# Estimates from a network trained on simulations for known or invented materials (not first-principles results)

ML-r2SCAN+rVV10 run on monoclinic Si9H14N4O4 (space group P21) finished: energy separation to the next conduction band = 0.1 eV